Machine-learning estimates, not calculations

[surrogate r2SCAN+rVV10] tetragonal V8N (100) on an orthorhombic CaTi2O4 (021) substrate: interfacial work of separation = 3.59 J/m^2
[surrogate r2SCAN+rVV10] hexagonal hafnium (10-10) on a monoclinic magnesium metavanadate (10-1) substrate (remark: this method failed a lab check: work of separation): interfacial work of separation = 4.21 J/m^2
[surrogate r2SCAN+rVV10] tetragonal platinum(II) sulfide (101) on a cubic Sc4C3 (110) substrate: interfacial work of separation = 2.84 J/m^2
[surrogate r2SCAN+rVV10] ruthenium (0001) bonded to lithium niobate (11−20) (remark: this method failed a lab check: a work of adhesion's change between two substrates): interfacial work of separation = 1.52 J/m^2
[surrogate r2SCAN+rVV10] tetragonal copper dialuminide (110) on a tetragonal VNi3 (001) substrate: interfacial work of separation = 4.29 J/m^2
[surrogate r2SCAN+rVV10] cubic LaCd (111) on an orthorhombic K2PtS2 (001) substrate (remark: this method failed a lab check: work of separation): interfacial work of separation = 0.89 J/m^2
[surrogate r2SCAN+rVV10] cubic YAg (110) on an orthorhombic BaPd (010) substrate: interfacial work of separation = 1.1 J/m^2
[surrogate r2SCAN+rVV10] P6/mmm NdGa2(10-11) on Fm-3m Al(100): interfacial work of separation = 2 J/m^2
[surrogate r2SCAN+rVV10] cubic TbZn (110) on a hexagonal pentatitanium trisilicide (10-10) substrate: interfacial work of separation = 3.1 J/m^2
[surrogate r2SCAN+rVV10] rhombohedral LaCuO2 (01-12) on a cubic gallium phosphide (100) substrate: interfacial work of separation = 1.15 J/m^2
[surrogate r2SCAN+rVV10] cubic ScNi2 (111) on a hexagonal SrAg5 (0001) substrate: interfacial work of separation = 2.65 J/m^2
[surrogate r2SCAN+rVV10] cubic PrCd (110) on a monoclinic Nb2Se (100) substrate: interfacial work of separation = 1.84 J/m^2
[surrogate r2SCAN+rVV10] rhombohedral sodium lutetium sulfide (0001) on a cubic boron arsenide (111)A substrate: interfacial work of separation = 0.31 J/m^2
[surrogate r2SCAN+rVV10] cubic palladium (110) on a tetragonal NbGa3 (101) substrate: interfacial work of separation = 4.31 J/m^2
[surrogate r2SCAN+rVV10] cubic cobalt monosilicide (110) on a cubic TmMg (110) substrate: interfacial work of separation = 3.25 J/m^2
[surrogate r2SCAN+rVV10] monoclinic cobalt monogermanide (100) on a tetragonal indium (110) substrate: interfacial work of separation = 1.89 J/m^2
[surrogate r2SCAN+rVV10] tetragonal ruthenium dioxide (100) on a cubic hafnium nitride (100) substrate: interfacial work of separation = 3.42 J/m^2
[surrogate r2SCAN+rVV10] I4/mcm BaTe2(101) on R-3m RbTmS2(0001): interfacial work of separation = 0.41 J/m^2
[surrogate r2SCAN+rVV10] P42/mnm RuO2(110) on I-4m2 KGa3(112) (remark: this method failed a lab check: work of separation): interfacial work of separation = 2.08 J/m^2
[surrogate r2SCAN+rVV10] cubic palladium (110) on a cubic Ba3SnO (100) substrate: interfacial work of separation = 3.12 J/m^2
[surrogate r2SCAN+rVV10] cubic PrMg (110) on a cubic magnesium germanide (110) substrate (remark: this method failed a lab check: work of separation): interfacial work of separation = 1.58 J/m^2
[surrogate r2SCAN+rVV10] tetragonal magnesium silicon arsenide (101) on a cubic zinc selenide (110) substrate: interfacial work of separation = 0.73 J/m^2
[surrogate r2SCAN+rVV10] P4/mmm CoPt(100) on Fm-3m NaF(100) (remark: this method failed a lab check: work of separation): interfacial work of separation = 0.58 J/m^2
[surrogate r2SCAN+rVV10] tetragonal trinickel phosphide (110) on a hexagonal tantalum digermanide (0001) substrate: interfacial work of separation = 2.81 J/m^2